Task: estimate the ML-r²SCAN+rVV10 with HSE06 band edges result for Pnma Sn2S3(001) on P41212 TeO2(101).
Answer: VBM of the film relative to the substrate 1.83 eV

Q: What does ML-r²SCAN give for the (001) face of HoPtGa in Pnma, #62?
A: The vacuum work function is 3.42 eV.

Task: estimate the ML-r²SCAN result for Lu2ScAgO3 in P-3m1, #164.
Answer: elastic shear modulus 46.1 GPa

Q: What does ML-r²SCAN+rVV10 with HSE06 band edges give for the Li2SiO3(100)/Au(111) interface?
A: The electron injection barrier is 4.54 eV.

Task: estimate the ML-r²SCAN+rVV10 with HSE06 band edges result for a BiSe2(10-1)/Ge(100) stack.
Answer: VBM of the film relative to the substrate -0.59 eV

Task: estimate the ML-HSE06 with spin–orbit coupling result for the In0.25Ga0.75As0.125P0.875/Al0.6875Ga0.3125As heterojunction on GaAs(001) (remark: this method failed a lab check).
Answer: VBM of the first layer relative to the second layer 0.04 eV

Q: What does ML-r²SCAN give for Pt6BBi2 in C2/m?
A: The estimated energy band gap is 0.00 eV.

Task: estimate the ML-r²SCAN+rVV10 result for RbNaLi6Si8O20 in C2/m, #12.
Answer: elastic shear modulus 29.4 GPa

Q: What does an ML model of the study of a defect (r²SCAN, against HSE06's band edges, with one trapped carrier's self-interaction removed) give for a Hg substitutional on In in orthorhombic AgInS2 (remark: further charges may be stable)?
A: The formation energy of the defect with the Fermi level at mid-gap, under growth conditions that favour it is 0.65 eV.

Task: estimate the ML-r²SCAN+rVV10, from the Fermi surface result for Nb2P in P-31m.
Answer: average plasma frequency 3.51 eV

Task: estimate the ML-r²SCAN+rVV10 with HSE06 band edges result for H in an interstitial position in AgHg2AlTe4 in I-42m, #121 (in the growth that favours it most) (remark: further charges may be stable).
Answer: E_form (E_F at midgap) 1.44 eV

Task: estimate the ML-r²SCAN+rVV10 result for Na2ZrSe2S in C2/m, #12.
Answer: κ_L (avg., isotopically pure, 300 K, r2SCAN-BTE) 1.97 W/m·K